Approximate values from a learned model for known or invented materials (not calculations):

According to ML-r2SCAN+rVV10, TiAl(110) [P4/mmm] covered by NbN(10-10) [P-6m2] has a contact potential of 1.4 eV. According to ML-r2SCAN+rVV10, Zr2InN(10-10) [P63/mmc] covered by PtSi(011) [Pnma] has a contact potential of 1.3 eV.